| Formula | Symmetry | Method | Result |
|---|---|---|---|
| RbCa13 | Fm-3c | ML-r²SCAN | real permittivity ε′ at 633 nm -8.9 |
| ScAl₃(111) covered by MoSe₂(0001) | - | ML-r²SCAN+rVV10 | minimum interfacial distance 2.80 Å |
| Sr₂Ho(LaO₃)₂Cl | #11 | ML-r²SCAN | m*_DOS,h 5.3 mₑ |
| Al₃Pb | #63 | ML-r²SCAN | interband ε2 at 0.75 eV 105 |